Estimated by a model fitted to DFT

Compound  Space group  Case  Functional  Remark  Result
α-Al2O3  R-3c  vacancy of O next to interstitial Cu  surrogate HSE06  shallow levels aren't counted  +4/+3 transition level relative to the CBM (downward) 6.57 eV
4H-SiC  -  Lu-on-Si substitution directly beside the Ni_i defect  estimated HSE06  shallow levels aren't counted  depth of the 0/-1 level below the CBM 1.44 eV
wurtzite AlN  -  Ga on Al's site next to Si on N's site  surrogate HSE06  shallow levels aren't counted  distance of the +3/+2 level below the conduction band 4.54 eV
GaN  -  vanadium interstitial paired with a Si dopant on a Ga site  estimated HSE06  shallow levels aren't counted  E_CBM - E(2+/+) 0.84 eV
h-BN  P63/mmc  Cl on N's site next to a vacancy of B  ML-estimated HSE06  shallow levels aren't counted  energy of the 0/-1 transition below the conduction band bottom 2.55 eV
diamond  -  interstitial Be next to interstitial Cl  ML-predicted HSE06  shallow levels aren't counted  charge transition level (+2/+1) below the conduction band minimum 4.52 eV
Hf0.5Zr0.5O2 in hafnia's polar orthorhombic form, with Hf and Zr in alternate (001) planes  -  As on O's site next to Li on Zr's site  estimated HSE06  shallow levels aren't counted  depth of the +2/0 level below the CBM 3.11 eV
sphalerite-type CdTe  -  Ca on Cd's site next to Cu on Cd's site  ML-HSE06  shallow levels aren't counted  transition level below conduction band (0/-1) 1.21 eV
cubic ZnSe  -  V_Zn vacancy next to interstitial Fe  ML-predicted HSE06  shallow levels aren't counted  ε(0/-1) measured down from the conduction band edge 1.17 eV
zinc-blende InP  -  complex of Ta at an In site and substitutional Zn on the In sublattice  ML-HSE06  shallow levels aren't counted  +1/0 thermodynamic level below the CBM 0.09 eV
hexagonal La2O3  -  Lu atom occupying a La site paired with an extra, interstitial O atom  ML-estimated HSE06  shallow levels aren't counted  distance of the +1/0 level below the conduction band 4.65 eV
InGaZnO4  P2/m  As on In's site next to Cd on Ga's site, an ordered alloy  surrogate HSE06  shallow levels aren't counted  transition level below conduction band (+1/-1) 0.18 eV